Machine-learning estimates, not calculations

- C (Fd-3m), I-on-C substitution in the first coordination shell of a vacancy on the C sublattice: estimated HSE06 (remark: shallow levels aren't counted) transition level below conduction band (0/-1) 2.08 eV
- wurtzite ZnO, first-neighbour pair formed by the Zn monovacancy and the Sc-on-Zn substitution: ML-estimated HSE06 (remark: shallow levels aren't counted) transition level below conduction band (+1/0) 2.22 eV
- CuAu-I ordered InGaAs2 (P-4m2), arsenic at an indium site next to a Lu_Ga substitution, an ordered alloy: ML-estimated HSE06 (remark: shallow levels aren't counted) energy of the +2/+1 transition below the conduction band bottom 0.31 eV
- polar orthorhombic HfO2, Hf vacancy paired with an extra, interstitial Cr atom: surrogate HSE06 (remark: shallow levels aren't counted) -3/-4 level below the conduction band minimum 1.01 eV
- zinc-blende ZnSe (F-43m), Co_i-Li_i pair: ML-HSE06 (remark: shallow levels aren't counted) +3/+2 thermodynamic level below the CBM 2.42 eV
- wurtzite GaN, W on Ga's site next to Y on Ga's site: ML-predicted HSE06 (remark: shallow levels aren't counted) transition level below conduction band (+2/+1) 1.32 eV
- theta-Al2O3, W on the Al site next to an Al vacancy: ML-HSE06 (remark: shallow levels aren't counted) CBM-referenced depth of ε(-2/-3) 0.64 eV
- MgO (Fm-3m), Li interstitial beside a C interstitial: ML-estimated HSE06 (remark: shallow levels aren't counted) transition level below conduction band (+2/+1) 3.69 eV
- monoclinic Ga2O3, interstitial Li atom immediately neighbouring one Cu atom in an interstitial position: estimated HSE06 (remark: shallow levels aren't counted) energy of the +2/0 transition below the conduction band bottom 0.52 eV